Machine-learning estimates, not calculations

* α-Al2O3 (R-3c), Si_O-Cu_i complex: ML-estimated HSE06 (remark: shallow levels aren't counted) CBM-referenced depth of ε(+1/0) 4.25 eV